The numbers that follow are not calculations or measurements: all are machine-learned estimates of what the specified method would give. Some random noise has been added.

For the vacancy-centred BiAl3V cluster in silicon, the ML-predicted HSE06 cluster binding energy (isolated neutral vacancy and dopants minus the neutral cluster) is 4.9 eV.
ML-predicted HSE06 puts the pair binding strength (energy by which the neutral pair lies below its separate neutral constituents) for a single Cr atom replacing Ge adjacent to interstitial Hf in germanium at 2.53 eV.
The ML-predicted HSE06 number for the pairwise binding energy of Hf substituting for Si in the first coordination shell of substitutional Y on the Si site in SiGe, ordered as zinc blende (the real alloy is random) (remark: all defects neutral) is 1.61 eV.
At the ML-predicted HSE06 level, the defect binding energy (pair and separate parts all uncharged, positive means bound) for a vacant Si site paired with one Mg atom in place of a host Si atom at nearest-neighbour distance in SiGe (F-43m) is about 1.8 eV.
The ML-predicted HSE06 pair binding energy for the 1NN complex of Hf occupying one Ge site with the Si vacancy in SiGe, ordered as zinc blende (the real alloy is random) (remark: all defects neutral) is 3.1 eV.
Our ML-predicted HSE06 estimate of the defect-defect binding energy for the W-on-Ge substitution directly beside Pt on the Si sublattice in SiGe, ordered as zinc blende (the real alloy is random) (remark: all defects neutral) is about 0.56 eV.
The ML-predicted HSE06 incremental interstitial binding energy for the Na interstitial added to a vacant site bordered by two Sb in substitutional positions in Ge (remark: all defects neutral) is 1.36 eV.
If you need the binding energy (separated minus paired, all defects neutral) for SiGe (F-43m) with substitutional Cd on the Ge site sitting right next to Na substituting for Si, ML-predicted HSE06 gives 2.1 eV.
Q: What is the ML-predicted HSE06 defect-defect binding energy for the Ru_Ge substitutional defect paired with Ru at a site normally held by Ge at nearest-neighbour distance in SiGe, ordered as zinc blende (the real alloy is random) (remark: all defects neutral)? A: 0.1 eV.
The ML-predicted HSE06 value of the interstitial detachment energy (cost of moving the added interstitial far from the cluster, all species neutral) for germanium containing the Mo interstitial attached to the N2V complex is 3.90 eV.
